Neural-network predictions for known or invented materials

Compound & Symmetry & Case & Functional & Remark & Result \\
\hline
W4GaHf & F-43m, No. 216 & - & ML-DFT (r2SCAN) & - & permittivity at 633 nm (ε2) 30.1 \\
Co3CuF8 & C222, No. 21 & - & ML-r2SCAN+U & - & highest phonon frequency 538 cm-1 \\
PbMgPr & P-62m, No. 189 & - & ML-DFT (r2SCAN) & - & mean sound speed 2.41 km/s \\
Sb2Te2Se(0001)/Ba2ZnO3(010), coincidence cell 2 & - & - & ML-r2SCAN+rVV10 & - & shortest distance across 3.42 Å \\
Si0.03125Ge0.96875/Hg0.25Zn0.5Cd0.25S on Si0.25Ge0.75(001) & - & - & ML-HSE06 + spin-orbit coupling & - & estimated second layer's gap 1.95 eV \\
V4WSi2 & I4/mmm & - & ML-DFT (r2SCAN) & - & net magnetic moment 0.000 μB per atom \\
KSmP4O12 & P21 & - & ML-DFT (r2SCAN) & - & mean sound speed 3.63 km/s \\
ZrCaTlF7 & Cmcm, No. 63 & - & ML-r2SCAN shifted to the HSE06 gap & - & direct absorption at 589 nm 0.0 per μm \\
In2Cu15La2 & R-3m, No. 166 & - & ML-DFT (r2SCAN) & - & mean interband ε2 from 800 to 2500 nm 59.6 \\
Bi2Ga2Ba & P-3m1, No. 164 & v_Ba, growth conditions giving the lowest defect formation energy & ML-r2SCAN+rVV10 with HSE06 band edges & further charges may be stable & formation energy with Fermi level at valence band top (charge -1) 0.98 eV \\
Ruddlesden-Popper Al2Gd2SrO7 & - & - & ML-DFT (r2SCAN) & - & vibrational free energy (298 K) 41 meV/atom \\
Ni3Co7 & C2/m, No. 12 & - & ML-DFT (r2SCAN) & - & largest atomic moment 2.02 μB \\